a film of Pt₃Ru on amorphous HfO₂, with 4.5 O/nm² at the interface was studied in ML-DFT (r2SCAN) (remark: a learned potential made the glass; this method failed a lab check), where its effective work function equals 5.7 eV.

Within ML-r2SCAN+rVV10, Mo(110) in contact with LiF(001) (remark: this method failed a lab check) is found to have a work of separation of 0.4 J/m².